Output of a DFT surrogate for materials that may not exist (not calculations):

ML-r2SCAN on a learned potential's paths predicts that B vacancy diffusion in orthorhombic BiBS3O12 in Pnnm, #58 (ion charge: 2, path: the easiest) has a migration energy of 2.2 eV.

ML-r2SCAN+rVV10 gives rhombohedral K2LiVO4 in R-3, #148 a ΔHf of -2.5 eV/atom.